Estimates for ideal, clean interfaces

CeO$_{2}$(111) [Fm$\bar{3}$m] deposited on Bi$_{2}$Te$_{2}$Se(0001) [R$\bar{3}$m] by ML-predicted r²SCAN+rVV10 => work per unit area to separate the interface into two free surfaces 0.3 J/m2
Au(111) on Al-ended Ti2AlN(0001) (211 MAX structure) by ML-predicted r²SCAN+rVV10 (remark: this method has passed no lab check, and failed one on pairs that react) => reversible work per unit area to separate the interface into two free surfaces 3.3 J/m2
P63/mmc Pt2Si3(0001) on Pa-3 CuS2(110) by ML-predicted r²SCAN+rVV10 => work per unit area to separate the interface into two free surfaces 1.4 J/m2
Y$_{4}$C$_{5}$(010) [Pbam] deposited on Ag(100) [Fm$\bar{3}$m] by ML-predicted r²SCAN+rVV10 => work per unit area to separate the interface into two free surfaces 1.9 J/m2